Surrogate-model predictions

According to surrogate HSE, Cl on As's site next to Sn on Ga's site in zinc-blende GaAs [F-43m] (remark: shallow levels aren't counted) has a triple donor level (+3/+2) above E_v of 0.31 eV.
According to surrogate HSE, F on N's site next to interstitial C in wurtzite GaN [P63mc] (remark: shallow levels aren't counted) has a donor level (+1/0) above E_v of 2.36 eV.
According to estimated HSE, Si substituting for B complexed with C at an interstitial site in h-BN [P6₃/mmc, hexagonal] (remark: shallow levels aren't counted) has an acceptor level (0/−1) above E_v of 2.7 eV.
According to surrogate HSE, Ti substituting for In complexed with a missing In atom in InP (remark: shallow levels aren't counted) has an acceptor level (0/−1) above E_v of 0.39 eV.
According to ML-estimated HSE, a substitutional Ag atom complexed with a substitutional As atom in Si (remark: shallow levels aren't counted) has a donor level (+1/0) above E_v of 0.32 eV.
At the ML-HSE level, Mo substituting for Be complexed with Y substituting for Be in α-BeO (remark: shallow levels aren't counted) shows a double donor level (+2/+1) above E_v of 4.74 eV.
According to estimated HSE, Br substituting for O complexed with Y substituting for Cu in cuprite (Cu₂O) (remark: shallow levels aren't counted) has a donor level (+1/0) above E_v of 1.68 eV.
According to ML-estimated HSE, I substituting for F complexed with Zn substituting for Ca in α-CaF₂ (remark: shallow levels aren't counted) has a donor level (+1/0) above E_v of 2.53 eV.